Estimates for ideal, clean interfaces

Calculations on P4/mmm FeNi(101) on Im-3m Cs(111) with ML-r2SCAN+rVV10 yield a work per unit area to separate the interface into two free surfaces of 0.83 J m-2.
Calculations on zinc monoantimonide (100) deposited on beryllium telluride (100) with ML-r2SCAN+rVV10 yield a work per unit area to separate the interface into two free surfaces of 0.79 J m-2.
Calculations on antimony(0001) on a WSi-terminated pentatungsten trisilicide (110) (W5Si3 type) substrate with ML-r2SCAN+rVV10 (remark: this method has passed no lab check, and failed one on pairs that react) yield a reversible work per unit area to separate the interface into two free surfaces of 2.21 J m-2.
With ML-r2SCAN+rVV10, we obtain for P-3m1 CaCd2As2(0001) on P-3m1 Tm2O2S(0001) a work per unit area to separate the interface into two free surfaces of 0.72 J m-2.
Calculations on tungsten diphosphide (010) deposited on zinc fluoride (110) with ML-r2SCAN+rVV10 (remark: this method failed a lab check: work of separation) yield a work per unit area to separate the interface into two free surfaces of 0.34 J m-2.
Calculations on P63mc GaN(10-10) on Ia-3 AgSbF6(110) with ML-r2SCAN+rVV10 yield a work per unit area to separate the interface into two free surfaces of 0.82 J m-2.
With ML-r2SCAN+rVV10, we obtain for Sr2Nb5O9(001) deposited on bismuth oxide (010) (remark: this method failed a lab check: work of separation) a work per unit area to separate the interface into two free surfaces of 0.79 J m-2.
Calculations on iron(110) on a lead fluoride (111) (fluorite type) substrate with ML-r2SCAN+rVV10 (remark: this method failed a lab check: a work of adhesion's change between two substrates) yield a reversible work per unit area to separate the interface into two free surfaces of 1.17 J m-2.
Calculations on Ti2AlC(0001) deposited on V2GaC(0001) with ML-r2SCAN+rVV10 yield a work per unit area to separate the interface into two free surfaces of 5.4 J m-2.
With ML-r2SCAN+rVV10, we obtain for tetragonal yttrium disilicide (103) deposited on platinum(110) a work per unit area to separate the interface into two free surfaces of 4.53 J m-2.
With ML-r2SCAN+rVV10, we obtain for cobalt monosilicide (100) deposited on titanium dioxide (100) (P4_2/mnm) (remark: this method failed a lab check: work of separation) a work per unit area to separate the interface into two free surfaces of 1.05 J m-2.
With ML-r2SCAN+rVV10, we obtain for technetium(0001) deposited on germanium(111) (remark: this method failed a lab check: work of separation) a work per unit area to separate the interface into two free surfaces of 2.82 J m-2.
Calculations on Pm-3m HoRh(111) on Im-3m Ta(100) with ML-r2SCAN+rVV10 yield a work per unit area to separate the interface into two free surfaces of 4.3 J m-2.
Calculations on cadmium(0001) on a ditungsten carbide (101) (ζ-Fe2N type) substrate with ML-r2SCAN+rVV10 (remark: this method has passed no lab check, and failed one on pairs that react) yield a reversible work per unit area to separate the interface into two free surfaces of 2.22 J m-2.
With ML-r2SCAN+rVV10, we obtain for gadolinium niobate (110) deposited on boron subarsenide (01-12) a work per unit area to separate the interface into two free surfaces of 1.84 J m-2.
With ML-r2SCAN+rVV10, we obtain for calcium selenide (100) deposited on cobalt(II) oxide (100) a work per unit area to separate the interface into two free surfaces of 0.6 J m-2.
Calculations on Fm-3m ThP(100) on P63/mmc Ho(10-11) with ML-r2SCAN+rVV10 yield a work per unit area to separate the interface into two free surfaces of 1.88 J m-2.
Calculations on palladium diantimonide (110) deposited on thulium oxysulfide (0001) with ML-r2SCAN+rVV10 (remark: this method failed a lab check: work of separation) yield a work per unit area to separate the interface into two free surfaces of 0.83 J m-2.
With ML-r2SCAN+rVV10, we obtain for MgPdF6(01-12) deposited on hafnium triselenide (001) a work per unit area to separate the interface into two free surfaces of 0.31 J m-2.
With ML-r2SCAN+rVV10, we obtain for HoMg(100) deposited on LaCu2(10-11) a work per unit area to separate the interface into two free surfaces of 2.16 J m-2.
Calculations on YAg(110) deposited on niobium diboride (10-11) with ML-r2SCAN+rVV10 yield a work per unit area to separate the interface into two free surfaces of 2.76 J m-2.
With ML-r2SCAN+rVV10, we obtain for strontium fluoride (111) deposited on BaHfN2(001) a work per unit area to separate the interface into two free surfaces of 0.4 J m-2.
With ML-r2SCAN+rVV10, we obtain for hexagonal molybdenum ditelluride (0001) deposited on Na3OCl(110) a work per unit area to separate the interface into two free surfaces of 0.29 J m-2.
With ML-r2SCAN+rVV10, we obtain for C2/m SrBi2O4(100) on Ama2 Sr2SnS4(100) a work per unit area to separate the interface into two free surfaces of 0.38 J m-2.
With ML-r2SCAN+rVV10, we obtain for zinc(0001) on a rhodium silicide (110) (FeSi type) substrate (remark: this method has passed no lab check, and failed one on pairs that react) a reversible work per unit area to separate the interface into two free surfaces of 1.92 J m-2.
With ML-r2SCAN+rVV10, we obtain for P63/mmc InGaO3(10-12) on Pmn21 AgCd2GaS4(100) a work per unit area to separate the interface into two free surfaces of 1.19 J m-2.
With ML-r2SCAN+rVV10, we obtain for tetracalcium trialuminate (100) deposited on mercuric fluoride (100) a work per unit area to separate the interface into two free surfaces of 1.34 J m-2.
Calculations on P4/mbm Nb3B2(100) on P4/mbm Mo3B2(100) with ML-r2SCAN+rVV10 yield a work per unit area to separate the interface into two free surfaces of 7.86 J m-2.
Calculations on SrMg(100) deposited on Hf5Te4(110) with ML-r2SCAN+rVV10 yield a work per unit area to separate the interface into two free surfaces of 0.99 J m-2.
Calculations on titanium diboride (10-11) deposited on magnesium oxide (100) with ML-r2SCAN+rVV10 (remark: this method failed a lab check: work of separation) yield a work per unit area to separate the interface into two free surfaces of 0.84 J m-2.
With ML-r2SCAN+rVV10, we obtain for ZrRh3(111) deposited on TiRu(111) a work per unit area to separate the interface into two free surfaces of 4.27 J m-2.
Calculations on P-3m1 Ta2C(10-10) on Fmmm Rb2P3(001) with ML-r2SCAN+rVV10 (remark: this method failed a lab check: work of separation) yield a work per unit area to separate the interface into two free surfaces of 2.22 J m-2.